Estimated by a model fitted to DFT

Pm-3m ScPt3(111) on Pm-3m SrHg(100) by ML-predicted r2SCAN+rVV10 -> ideal work of separation (W_sep) 2.53 J m-2
film of gold (111) on N-ended ditantalum nitride (11−21) by ML-predicted r2SCAN+rVV10 (remark: this method has passed no lab check, and failed one on pairs that react) -> separation work 1.52 J m-2
magnesium orthogermanate (110) [Fd-3m]/calcium zirconate (001) [Pnma] by ML-predicted r2SCAN+rVV10 -> ideal work of separation (W_sep) 2.87 J m-2
P-3m1 SiTe2(01-11) on P42/mnm MoO2(101) by ML-predicted r2SCAN+rVV10 -> ideal work of separation (W_sep) 1.14 J m-2
lithium chloride (100) [Fm-3m]/calcium stannate (010) [Pnma] by ML-predicted r2SCAN+rVV10 -> ideal work of separation (W_sep) 0.71 J m-2
Pm-3m HoRh(110) on Pa-3 PdSb2(110) by ML-predicted r2SCAN+rVV10 -> ideal work of separation (W_sep) 2.46 J m-2
R-3m RbTmS2(10-11) on C2/m As2Te3(001) by ML-predicted r2SCAN+rVV10 -> ideal work of separation (W_sep) 0.49 J m-2
film of cadmium (0001) on tungsten trioxide (001) by ML-predicted r2SCAN+rVV10 (remark: this method failed a lab check: a work of adhesion's change between two substrates) -> separation work 0.6 J m-2
silver thiophosphate (010) [Pmn2_1]/samarium oxysulfide (0001) [P-3m1] by ML-predicted r2SCAN+rVV10 -> ideal work of separation (W_sep) 0.59 J m-2
molybdenum disulfide (0001) [R3m]/cadmium sulfide (111)B [F-43m] by ML-predicted r2SCAN+rVV10 -> ideal work of separation (W_sep) 0.35 J m-2
P63mc ZnS(10-10) on Pm-3m CsPbCl3(100) by ML-predicted r2SCAN+rVV10 -> ideal work of separation (W_sep) 0.52 J m-2
gallium arsenate (01-12) [P3_121]/gallium fluoride (10-14) [R-3c] by ML-predicted r2SCAN+rVV10 -> ideal work of separation (W_sep) 1.16 J m-2
palladium ditelluride (0001) [P-3m1]/rubidium hexachloroplatinate (111) [Fm-3m] by ML-predicted r2SCAN+rVV10 (remark: this method failed a lab check: work of separation) -> ideal work of separation (W_sep) 0.29 J m-2
tin (100) [I4_1/amd]/palladium monogermanide (011) [Pnma] by ML-predicted r2SCAN+rVV10 -> ideal work of separation (W_sep) 1.34 J m-2
film of titanium (0001) on Al2SiO5 (001) by ML-predicted r2SCAN+rVV10 (remark: this method failed a lab check: a work of adhesion's change between two substrates) -> separation work 2.17 J m-2
Sr3P4 (100) [Fdd2]/cadmium cyanamide (01-12) [R-3m] by ML-predicted r2SCAN+rVV10 -> ideal work of separation (W_sep) 0.74 J m-2
Fm-3m Pd(100) on P-3m1 SrZn2P2(10-11) by ML-predicted r2SCAN+rVV10 (remark: this method failed a lab check: work of separation) -> ideal work of separation (W_sep) 2.24 J m-2
MgCu2 (111) [Fd-3m]/tantalum pentoxide (100) [C2/c] by ML-predicted r2SCAN+rVV10 (remark: this method failed a lab check: work of separation) -> ideal work of separation (W_sep) 1.32 J m-2
SrTl (111) [Pm-3m]/aluminum fluoride (0001) [R-3c] by ML-predicted r2SCAN+rVV10 (remark: this method failed a lab check: work of separation) -> ideal work of separation (W_sep) 1.56 J m-2
C2/c ZrMo2O8(20-1) on Fm-3m Mg2Ge(111) by ML-predicted r2SCAN+rVV10 -> ideal work of separation (W_sep) 1.14 J m-2
Ni2In3 (0001) [P-3m1]/Cu3Al (100) [Pmmn] by ML-predicted r2SCAN+rVV10 -> ideal work of separation (W_sep) 2.13 J m-2
P63/mmc Zr3Al3C5(0001) on R-3 CaPdF6(01-12) by ML-predicted r2SCAN+rVV10 (remark: this method failed a lab check: work of separation) -> ideal work of separation (W_sep) 5.44 J m-2
Ta5N6 (0001) [P6_3/mcm]/Co2MnSi (111) [Fm-3m] by ML-predicted r2SCAN+rVV10 -> ideal work of separation (W_sep) 3.11 J m-2
film of CuZn (110) on Ti-ended pentatitanium trisilicide (10−11) by ML-predicted r2SCAN+rVV10 (remark: this method has passed no lab check, and failed one on pairs that react) -> separation work 3.08 J m-2